ML-r2SCAN+rVV10 gives Ba1 Nd2 O5 Sn1(1 1 0) surface (P4/mbm) a surface energy of 1.1 J/m2.
ML-PBEsol gives La1 Mg1 Rh1 Si2(10-10) surface (P-6m2) a surface energy of 1.3 J/m2.
ML-r2SCAN+U predicts that the (10-2) surface of ZnNi3Al4O10 (P1) has a surface energy of 1.6 J/m2.
ML-r²SCAN gives ordered Cd<sub>0.75</sub>Hg<sub>0.25</sub>S(1 1 0) surface (I-42m) a surface energy of 0.4 J/m2.
ML-r2SCAN+U predicts that Fe1 In2 O7 Sb1(1 0 0) surface (Imma) has a surface energy of 1.4 J/m2.
ML-r²SCAN predicts that the (110) surface of Ag4P2S7 (C2/c) has a surface energy of 0.2 J/m2.
ML-r²SCAN gives the (001) surface of YInSn4 (Immm) a surface energy of 0.6 J/m2.
ML-r2SCAN+rVV10 predicts that As2 Be4 Te1(0 0 1) surface (I-4m2) has a surface energy of 0.7 J/m2.
ML-r2SCAN+rVV10 gives the (01-11) surface of NaRh12Sb10S13 (P3) a surface energy of 1.3 J/m2.
ML-r²SCAN predicts that the (001) surface of Sr2TiSiO6 (P4/mmm) has a surface energy of 1.2 J/m2.
ML-r²SCAN predicts that B2 Cr2 Gd3 N4 Ti8(0 0 1) surface (I4/mmm) has a surface energy of 1.0 J/m2.
ML-r2SCAN+rVV10 gives the (10-1) surface of HgC12N6H8Cl2 (P-1) a surface energy of 0.2 J/m2.
ML-r²SCAN gives Be1 Mg3 Te16 Zn12(1 0 0) surface (I-4m2) a surface energy of 0.4 J/m2.
ML-r²SCAN gives Mg3 Nb4 O12(1 0 0) surface (Im-3) a surface energy of 1.0 J/m2.
ML-r²SCAN gives the (100) surface of Pt2As (I4/mmm) a surface energy of 0.8 J/m2.
ML-r²SCAN gives Han purple(0 1 0) surface (C2/c) a surface energy of 0.8 J/m2.
ML-r²SCAN gives the (110) surface of Ba2MgTaO5F (Cm) a surface energy of 1.1 J/m2.
ML-r2SCAN+rVV10 predicts that Bi1 Hg2 S2 Sn3 Te3 Y1(3 1 0) surface (Pm-3m) has a surface energy of 0.4 J/m2.
ML-r²SCAN predicts that As2 Hf1 Se1 Ta2(10-11) surface (P-6m2) has a surface energy of 1.5 J/m2.
ML-r2SCAN+rVV10 gives ordered AgCd<sub>0.5</sub>Zn<sub>1.5</sub>InS<sub>4</sub>(1 0 0) surface (P-4) a surface energy of 0.7 J/m2.
ML-r²SCAN gives Al8 La1 Zn2(0 1 0) surface (Pbam) a surface energy of 0.9 J/m2.
ML-r2SCAN+rVV10 gives the (110) surface of CsKCd2B2Se6 (P-1) a surface energy of 0.3 J/m2.
ML-r²SCAN gives Ga1 Sb1 Se8 Ti2(1 1 0) surface (P2/c) a surface energy of 0.1 J/m2.
ML-r²SCAN gives ordered Hf<sub>0.25</sub>Ti<sub>0.75</sub>(11-21) surface (P6/mmm) a surface energy of 2.2 J/m2.
ML-r²SCAN predicts that Pt16 Sr7(2 1 1) surface (I-43m) has a surface energy of 1.2 J/m2.
ML-r²SCAN gives the (10-14) surface of Sc2InS (R-3m) a surface energy of 0.8 J/m2.
ML-r2SCAN+rVV10 gives Br2 Gd1 Se2(1 1 -2) surface (C2/m) a surface energy of 0.2 J/m2.
ML-r²SCAN gives ordered AlTa<sub>0.125</sub>Nb<sub>0.875</sub>O<sub>4</sub>(1 2 0) surface (P2) a surface energy of 1.3 J/m2.
ML-r²SCAN predicts that the (111) surface of Nb3Ta2B6 (Cmmm) has a surface energy of 3.1 J/m2.
ML-r²SCAN gives the (001) surface of ScTiP4Pd7Rh3 (P4/mmm) a surface energy of 1.2 J/m2.
ML-r²SCAN predicts that the (110) surface of GdZn (Pm-3m) has a surface energy of 1.1 J/m2.
ML-r2SCAN+rVV10 gives Rh2 S3 Sn3(21-31) surface (R-3) a surface energy of 1.2 J/m2.